Estimates for ideal, clean interfaces

With ML-r2SCAN+rVV10, we obtain for cubic CdSe (100) with a NbGa3 (001) overlayer (remark: this method failed a lab check: work of separation) a work of separation of 1.63 J/m².
With ML-r2SCAN+rVV10, we obtain for CaH2 (011) with a ZrRh3 (100) overlayer (remark: this method failed a lab check: work of separation) a work of separation of 2.46 J/m².
With ML-r2SCAN+rVV10, we obtain for R-3m Ti5Al2C3(0001) on P42/nmc ZrO2(101) (remark: this method failed a lab check: work of separation) a work of separation of 2.44 J/m².
With ML-r2SCAN+rVV10, we obtain for Pnma Pt2Ge3(001) on Fm-3m Ac(111) a work of separation of 2.57 J/m².
With ML-r2SCAN+rVV10, we obtain for YCuS2 (001) with a NiSi2 (111) overlayer (remark: this method failed a lab check: work of separation) a work of separation of 0.73 J/m².
With ML-r2SCAN+rVV10, we obtain for NaH (100) with a BaMoO3 (110) overlayer (remark: this method failed a lab check: work of separation) a work of separation of 0.98 J/m².
Calculations on Ba2OTe (001) with a Ta2Si (101) overlayer with ML-r2SCAN+rVV10 (remark: this method failed a lab check: work of separation) yield a work of separation of 0.97 J/m².
With ML-r2SCAN+rVV10, we obtain for SnO (001) with a PrPt2 (100) overlayer (remark: this method failed a lab check: work of separation) a work of separation of 1.52 J/m².
With ML-r2SCAN+rVV10, we obtain for Ag3PS4 (010) with a CaPtO3 (010) overlayer a work of separation of 0.91 J/m².
Calculations on Fm-3m SrF2(110) on I-43d Sc4C3(110) with ML-r2SCAN+rVV10 yield a work of separation of 1.03 J/m².
With ML-r2SCAN+rVV10, we obtain for RuP2 (010) with a TaAs (001) overlayer (remark: this method failed a lab check: work of separation) a work of separation of 3.79 J/m².
With ML-r2SCAN+rVV10, we obtain for ZrSe2 (0001) with a Rb2Se (110) overlayer a work of separation of 0.31 J/m².